Task: estimate the ML-HSE06 result for a Zn antisite on the Mg site in ordered Mg0.625Zn0.375Se2 (R-3, no. 148) (remark: further charges may be stable).
Answer: (0/1−) acceptor level above the valence band 2.13 eV

Task: estimate the ML-r2SCAN+rVV10 with HSE06 band edges result for S-site Se in scandium thiophosphate (P-1, no. 2) (remark: further charges may be stable).
Answer: (0/1−) acceptor level above the valence band 2.80 eV

Task: estimate the ML-r2SCAN+rVV10 with HSE06 band edges result for Ho on Te's site in Cu3NbTe4 (P-43m) (remark: further charges may be stable; 4f levels left out).
Answer: (0/1−) acceptor level above the valence band 1.00 eV

Task: estimate the ML-r2SCAN with HSE06 band edges result for Zn on In's site in InF3 (R-3c) (remark: further charges may be stable).
Answer: (0/1−) acceptor level above the valence band 3.02 eV

Q: What does ML-HSE06 give for K on Ba's site in BaSi2O5 (Pnma) (remark: further charges may be stable)?
A: The (0/1−) acceptor level above the valence band is 0.83 eV.

Q: What does ML-r2SCAN+rVV10 with HSE06 band edges give for Sn on Bi's site in LaBi3Se6 (P21/m) (remark: further charges may be stable)?
A: The (0/1−) acceptor level above the valence band is 0.57 eV.

Q: What does ML-HSE06 give for the F self-interstitial in BaFO4Re (C2/m, no. 12) (remark: further charges may be stable)?
A: The (0/1−) acceptor level above the valence band is 2.38 eV.

Task: estimate the ML-r2SCAN with HSE06 band edges result for Ca on W's site in CaWON2 (P1) (remark: further charges may be stable).
Answer: (0/1−) acceptor level above the valence band 0.53 eV